These calculated values have been blurred a little, so none is exact.

With the approximate r²SCAN functional, the (+1/0) level relative to the valence band maximum for Zn on In's site next to a vacancy of In in bixbyite In2O3 (Ia-3) (remark: the host may rearrange around Zn_In–v_In(+1); the host may rearrange around Zn_In–v_In(0)) works out to 0.1 eV.
If approximate r²SCAN is used for a phosphorus–vacancy defect pair (PTe–VCd) in cadmium telluride (remark: the host may rearrange around P_Te–v_Cd(+1); the host may rearrange around P_Te–v_Cd(-1); P_Te–v_Cd can rearrange into a lower defect), the resulting (+1/−1) level relative to the valence band maximum is about 0.0 eV.
Using approximate PBE0, we find that the (0/−1) level relative to the valence band maximum for a chlorine–zirconium defect pair (ClO–ZrAl) in corundum (aluminum oxide) (remark: Cl_O–Zr_Al(-1) has rearranged away from the named sites; the host may rearrange around Cl_O–Zr_Al(-1)) is 7.87 eV.
The (+1/0) level relative to the valence band maximum obtained with approximate PBE0 for a fluorine–yttrium defect pair (FO–YHf) in polar orthorhombic hafnia (No. 29) is about 0.6 eV.
Based on approximate PBE0, the (+3/+2) level relative to the valence band maximum for a fluorine–tungsten defect pair (FO–WIn) in IGZO (No. 10, ordered arrangement of the alloy atoms) is estimated at about 2.86 eV.
For an aluminum–vacancy defect pair (AlHf–VO) in polar orthorhombic hafnia (No. 29), the approximate r²SCAN (−1/−3) level relative to the valence band maximum is 4.98 eV.
The (+2/0) level relative to the valence band maximum that approximate HSE assigns to an arsenic–fluorine defect pair (As_Si–Fᵢ) in 4H-silicon carbide (No. 186) is 0.1 eV.
In approximate PBE0, the (+1/−1) level relative to the valence band maximum associated with a vacancy–hydrogen defect pair (V_Si–Hᵢ) in sinoite (disilicon dinitride oxide) (remark: the host may rearrange around v_Si–H_i(+1); the host may rearrange around v_Si–H_i(-1)) is about 2.3 eV.
We consider a magnesium–titanium defect pair (MgAl–TiAl) in α-aluminum oxide, for which the approximate r²SCAN (0/−1) level relative to the valence band maximum is 3.98 eV.
The approximate PBE0 data give the (+2/0) level relative to the valence band maximum for a boron–silicon defect pair (BSi–SiHf) in hafnium silicate (No. 141) (remark: the host may rearrange around B_Si–Si_Hf(+2)) as 0.88 eV.
Here the (0/−1) level relative to the valence band maximum for N on O's site in InGaZnO4 (P2/m, an ordered alloy) is given by approximate PBE0 as 2.7 eV.
For a system consisting of a fluorine–nitrogen defect pair (FO–NO) in HZO (No. 7, ordered arrangement of the alloy atoms), the approximate HSE (+4/+2) level relative to the valence band maximum is 1.24 eV.
The (−3/−6) level relative to the valence band maximum that approximate PBE0 assigns to a silicon–tungsten defect pair (SiHf–WHf) in HZO (No. 7, ordered arrangement of the alloy atoms) (remark: some electrons of Si_Hf–W_Hf(-3) may be the host's own; some electrons of Si_Hf–W_Hf(-6) may be the host's own; Si_Hf–W_Hf(-6) may not be converged; the host may rearrange around Si_Hf–W_Hf(-6)) is 5.8 eV.
Approximate HSE predicts the (0/−1) level relative to the valence band maximum for an aluminum–chlorine defect pair (AlSi–ClC) in 4H-silicon carbide (No. 186) to be about 3.02 eV.
For a lithium-on-aluminum substitution (LiAl) in aluminum nitride, the (−1/−2) level relative to the valence band maximum expected from approximate HSE is 1.6 eV.
For a fluorine–niobium defect pair (FO–NbTi) in rutile (titanium dioxide) (remark: sensitive to the host's soft mode), approximate HSE gives the (+1/0) level relative to the valence band maximum as about 2.71 eV.
With approximate r²SCAN, the (−1/−2) level relative to the valence band maximum for a silicon–vacancy defect pair (SiHf–VO) in HZO (No. 7, ordered arrangement of the alloy atoms) is about 3.49 eV.
What does approximate HSE give for the (+2/0) level relative to the valence band maximum of a zirconium–hydrogen defect pair (Zr_La–Hᵢ) in A-type lanthana? 3.07 eV.
